crystal, symmetry, theory, result
LiY3Tl2Te4S3, No. 139, ML-DFT (r2SCAN), predicted band gap 0.00 eV
ZrZn7, No. 225, ML-DFT (r2SCAN), plasma frequency 5.41 eV